Estimated by a model fitted to DFT

Formula & Functional & Remark & Work of separation [J/m²] \\
\hline
Pm$\bar{3}$m VIr$_{3}$(100)/P6$_{3}$/mmc LaSeF(10$\bar{1}$4) interface & ML-r²SCAN+rVV10 & this method failed a lab check: work of separation & 2.13 \\
Pm$\bar{3}$m RuAl(100)/R$\bar{3}$m SmSI(0001) interface & ML-r²SCAN+rVV10 & this method failed a lab check: work of separation & 1.08 \\
Cmc2$_{1}$ Al$_{4}$CO$_{4}$(110)/P6$_{3}$mc BeO(0001)A interface & ML-r²SCAN+rVV10 & - & 1.74 \\
Pnma Ni$_{2}$Si(001)/Pnma ThS$_{2}$(011) interface & ML-r²SCAN+rVV10 & this method failed a lab check: work of separation & 1.73 \\
P$\bar{4}$3m Cu$_{3}$NbS$_{4}$(100)/I4$_{1}$/a BaMoO$_{4}$(001) interface & ML-r²SCAN+rVV10 & - & 0.83 \\
Pna21 ZnSiN2(010) on R-3m B(01-12) & ML-r²SCAN+rVV10 & - & 4.53 \\
P4/mcc NbTe4(100) on P42/mnm SnO2(100) & ML-r²SCAN+rVV10 & this method failed a lab check: work of separation & 0.46 \\
CoAl(110)/Re-ended rhenium diboride-structured ReB$_{2}$(0001) interface & ML-r²SCAN+rVV10 & this method has passed no lab check, and failed one on pairs that react & 4.8 \\
Fm$\bar{3}$m Au(111)/Fm$\bar{3}$m PtSn$_{2}$(111) interface & ML-r²SCAN+rVV10 & - & 1.71 \\
P4/mmm CoPt(101)/Fm$\bar{3}$m Pb(111) interface & ML-r²SCAN+rVV10 & - & 2.29 \\
Fm$\bar{3}$m Pt(100)/Pnma Sb$_{2}$S$_{3}$(100) interface & ML-r²SCAN+rVV10 & this method failed a lab check: work of separation & 1.96 \\
P4/mmm FePt(001)/Fm$\bar{3}$m Fe$_{3}$Al(100) interface & ML-r²SCAN+rVV10 & - & 5.25 \\
P4/mmm MnIr(110)/R$\bar{3}$m CdCN$_{2}$(01$\bar{1}$2) interface & ML-r²SCAN+rVV10 & this method failed a lab check: work of separation & 1.51 \\
Pm$\bar{3}$m TaIr$_{3}$(111)/Fm$\bar{3}$m Al(110) interface & ML-r²SCAN+rVV10 & - & 3.9 \\
Pm$\bar{3}$m TmIn$_{3}$(110)/Fm$\bar{3}$m Co(111) interface & ML-r²SCAN+rVV10 & - & 2.63 \\
I4/mcm Ta$_{2}$Ni(101)/Im$\bar{3}$m Li(110) interface & ML-r²SCAN+rVV10 & - & 2.22 \\
Pmmn Cu3Sn(001) on R-3m SrCN2(11-20) & ML-r²SCAN+rVV10 & this method failed a lab check: work of separation & 0.69 \\
P6$_{3}$/mmc La(0001)/P6$_{3}$mc Ru$_{7}$B$_{3}$(0001) interface & ML-r²SCAN+rVV10 & - & 4.3 \\
Pm$\bar{3}$m YPd$_{3}$(111)/I$\bar{4}$2m Cu$_{2}$CdGeSe$_{4}$(103) interface & ML-r²SCAN+rVV10 & this method failed a lab check: work of separation & 1.73 \\
Cmc2$_{1}$ Cs$_{2}$Se$_{3}$(110)/P$\bar{3}$m1 SrMg$_{2}$Sb$_{2}$(0001) interface & ML-r²SCAN+rVV10 & - & 0.37 \\
Im$\bar{3}$m V(110)/Pnma SrIn$_{2}$O$_{4}$(101) interface & ML-r²SCAN+rVV10 & this method failed a lab check: work of separation & 2.95 \\
Pa$\bar{3}$ PdAs$_{2}$(111)/P$\bar{3}$m1 Ge$_{2}$Sb$_{2}$Te$_{5}$(0001) interface & ML-r²SCAN+rVV10 & this method failed a lab check: work of separation & 0.84 \\
Pm$\bar{3}$m ThTe(111)/Pm$\bar{3}$m ZrIr$_{3}$(100) interface & ML-r²SCAN+rVV10 & - & 4.14 \\
Fm$\bar{3}$m Ac(111)/Cmcm Pd$_{3}$S(111) interface & ML-r²SCAN+rVV10 & - & 3.49 \\
I4$_{1}$/amd Sn(100)/C2/m NbSb$_{2}$(20$\bar{1}$) interface & ML-r²SCAN+rVV10 & - & 1.25 \\
P6$_{3}$/mmc Co(10$\bar{1}$0)/Im$\bar{3}$m Cr(111) interface & ML-r²SCAN+rVV10 & - & 4.33 \\
P63/mmc Co(10-11) on P63/mmc Zn(0001) & ML-r²SCAN+rVV10 & - & 3.21 \\
Pnnm NiSb$_{2}$(010)/Pnma NdBO$_{3}$(100) interface & ML-r²SCAN+rVV10 & this method failed a lab check: work of separation & 0.69 \\
Im$\bar{3}$m W(111)/P4$_{1}$2$_{1}$2 TeO$_{2}$(110) interface & ML-r²SCAN+rVV10 & this method failed a lab check: work of separation & 3.02 \\
Pnma TiB(001) on Im-3m W(110) & ML-r²SCAN+rVV10 & - & 4.91 \\
P6$_{3}$/mmc Ti(10$\bar{1}$0)/I4$_{1}$/amd Sn(110) interface & ML-r²SCAN+rVV10 & - & 3.18 \\
Fm$\bar{3}$m Pd(110)/I4/mmm Cs$_{2}$HgO$_{2}$(101) interface & ML-r²SCAN+rVV10 & this method failed a lab check: work of separation & 0.89 \\